Estimated by a model fitted to DFT

I4/mmm In(110) on P63/mmc Pt2Si3(0001) by ML-predicted r²SCAN+rVV10 → interface separation energy 1.99 J/m^2
hexagonal Dy(0001)/rhombohedral La4Ti3O12(01-12) by ML-predicted r²SCAN+rVV10 (remark: this method failed a lab check: work of separation) → interface separation energy 2.02 J/m^2
Pm-3m SmRh(110) on Fd-3m LaMg2(110) by ML-predicted r²SCAN+rVV10 → interface separation energy 2.3 J/m^2
Pnnm OsP2(101) on Fd-3m ZnAl2O4(100) by ML-predicted r²SCAN+rVV10 → interface separation energy 2.33 J/m^2